Neural-network predictions (not first-principles results).

We ran ML-r2SCAN with HSE06's shift on amorphous Se-Si-As-Sb (29 at.% Si, 15 at.% As and 6 at.% Sb, balance Se) (remark: a learned potential made the glass; this method failed a lab check) and found that its predicted Tauc gap is 1.8 eV.
We ran ML-r2SCAN meta-GGA on orthorhombic ScPd6Fe5 in Cmmm and found that its plasma frequency is 4.6 eV.
When rhombohedral Zr9Zn4O3(10-11) surface in R-3m is calculated with ML-r2SCAN meta-GGA, the work function is 3.5 eV.
We ran ML-r2SCAN meta-GGA on monoclinic hafnium germanate in P2/c (remark: without LO-TO splitting) and found that its top optical phonon is 807 cm-1.
We ran ML-r2SCAN with hybrid band edges on amorphous Ti1O0.8N0.8 on In2AsP (remark: a learned potential made the glass; this method failed a lab check) and found that its electron barrier is 1.1 eV.
We ran ML-r2SCAN meta-GGA on orthorhombic Ca3MgO4(102) surface in Pmmm (from the bulk band edges) and found that its ionization energy is 4.4 eV.
When cubic CaSe(100)/SiO2(100) (I-42d) is calculated with ML-r2SCAN+rVV10 (remark: this method failed a lab check), the work of separation is 1.5 J/m².
When rhombohedral Fr3Ba3AlIn3Sb7 in R-3m is calculated with ML-r2SCAN+rVV10, the static permittivity is 15.